Surrogate-model predictions

* HfO4Zr (Pc), W–vacancy defect pair (W_Hf–V_Zr), chemically ordered alloy: ML-HSE06 (remark: shallow levels aren't counted) Ec − ε(-7/-8) 0.07 eV
* Si (Fd-3m), V_Si-mediated Zr_Si diffusion, diamond-cubic, q=0: estimated r2SCAN migration barrier 2.19 eV